compound, symmetry, case, functional, result
SrIrO4, C2/c, "neutral vacancy on the O sublattice (VO), O-rich", ML-r2SCAN, defect formation energy 1.9 eV
Cr3Te9RuO39, R-3, -, ML-r2SCAN, total (electronic + ionic) dielectric constant 16
Ti2Ga on ZnS(110), -, -, ML-r2SCAN, energy per unit interface area 0.1 J/m2
PdAu5, C2, -, ML-r2SCAN, ΔE_f 0.0 eV/atom